Q: What does an ML model of the study of adsorption in HSE06 (starting from r2SCAN+rVV10's structures) give for the (0 0 1) facet of GaSc6Si2 [Immm]?
A: The E_ads(S) from HSE06 is -3.88 eV.

Task: estimate the ML model of the study of adsorption in HSE06+D4 (starting from r2SCAN+rVV10's structures) result for the (1 0 0) facet of BaMnS3 [C2/c].
Answer: E_ads(H) from HSE06+D4 -0.26 eV

Q: What does an ML model of the study of adsorption in HSE06+D4 (starting from r2SCAN's structures) give for the (001) surface of W5ReCu12 [C2/m]?
A: The E_ads(Cl) from HSE06+D4 is -1.48 eV.

Q: What does ML-RPBE give for the (10-12) facet of N6Sn3TaTe2Y [P-3m1]?
A: The ΔE_H (RPBE) is -0.70 eV.

Task: estimate the ML model of the study of adsorption in HSE06 (starting from r2SCAN+rVV10's structures) result for the (10-11) facet of Pt3Rh2Sr [P6/mmm].
Answer: adsorption energy E_ads of CO calculated with the HSE06 hybrid functional -2.60 eV

Task: estimate the ML-r²SCAN result for the (1 3 1) facet of BCe [Cmcm].
Answer: r2SCAN-calculated hydrogen adsorption energy ΔE_H -0.88 eV

Q: What does ML-RPBE give for the (2 1 1) facet of Co3Mg [Pm-3m]?
A: The ΔE_O (RPBE) is -1.01 eV.

Task: estimate the ML-RPBE result for the (10-10) facet of RhZnZr6 [R-3].
Answer: ΔE_H (RPBE) -0.91 eV

Q: What does ML-RPBE give for the (1 1 0) facet of As3P4Sb10Y5 [Pm]?
A: The ΔE_H (RPBE) is -0.15 eV.

Q: What does an ML model of the study of adsorption in HSE06+D4 (starting from r2SCAN's structures) give for the (2 1 0) facet of CuGeHf [Pnma]?
A: The E_ads(Cl) from HSE06+D4 is -2.11 eV.

Q: What does ML-r²SCAN give for the (1 0 1) facet of AgGePt [Pnma]?
A: The adsorption energy of CO calculated with the r²SCAN functional is -1.08 eV.

Task: estimate the ML model of the study of adsorption in HSE06+D4 (starting from r2SCAN's structures) result for the (105) surface of RhTa8 [I4/mmm].
Answer: E_ads(H) from HSE06+D4 -1.27 eV